Within ML-r2SCAN, crystalline TaWC2 on amorphous ZrO2 with 2 O/nm² between them (remark: a learned potential made the glass) is found to have a unrelaxed work of separation of 3.59 J/m².
Within ML-r2SCAN, the interface between NiTa and a-Al2O3 (remark: a learned potential made the glass) is found to have a unrelaxed work of separation of 2.37 J/m².
the interface between Sr3Hf and a-ZrO2 was studied in ML-r2SCAN (remark: a learned potential made the glass), where its unrelaxed work of separation equals 3.29 J/m².
Within ML-r2SCAN, the interface between Ca3Ga and a-Al2O3 (remark: a learned potential made the glass) is found to have a unrelaxed work of separation of 2.76 J/m².
Within ML-r2SCAN, the interface between Ba3Lu and a-Al2O3 (remark: a learned potential made the glass) is found to have a unrelaxed work of separation of 2.71 J/m².
Within ML-r2SCAN, crystalline RuW on amorphous ZrO2 with 4.5 O/nm² between them (remark: a learned potential made the glass) is found to have a unrelaxed work of separation of 3.00 J/m².
crystalline NbPd on amorphous HfO2 with 2 O/nm² between them was studied in ML-r2SCAN (remark: a learned potential made the glass), where its unrelaxed work of separation equals 3.18 J/m².
Within ML-r2SCAN, the interface between crystalline Tc3Pd and a-ZrO2, with 7 O/nm² at the interface (remark: a learned potential made the glass) is found to have a unrelaxed work of separation of 2.32 J/m².
the interface between Zr3Ag and a-HfO2, with 4.5 O/nm² at the interface was studied in ML-r2SCAN (remark: a learned potential made the glass), where its unrelaxed work of separation equals 3.58 J/m².
Within ML-r2SCAN, the interface between crystalline Rh3Pt and a-Al2O3, with 4.5 O/nm² at the interface (remark: a learned potential made the glass) is found to have a unrelaxed work of separation of 1.48 J/m².
Within ML-r2SCAN, the interface between crystalline HfNbN2 and a-HfO2 (remark: a learned potential made the glass) is found to have a unrelaxed work of separation of 1.28 J/m².
the interface between crystalline Ir3TiN4 and a-HfSiO4 was studied in ML-r2SCAN (remark: a learned potential made the glass), where its unrelaxed work of separation equals 1.08 J/m².
Within ML-r2SCAN, crystalline Nb3W on amorphous HfSiO4 (remark: a learned potential made the glass) is found to have a unrelaxed work of separation of 2.25 J/m².
the interface between Pt3Co and a-Al2O3 was studied in ML-r2SCAN (remark: a learned potential made the glass), where its unrelaxed work of separation equals 1.32 J/m².
Within ML-r2SCAN, the interface between FeSi3 and a-HfO2 (remark: a learned potential made the glass) is found to have a unrelaxed work of separation of 1.64 J/m².
Within ML-r2SCAN, the interface between largely disordered W3La and a-ZrO2, with 2 O/nm² at the interface (remark: a learned potential made the glass) is found to have a unrelaxed work of separation of 3.81 J/m².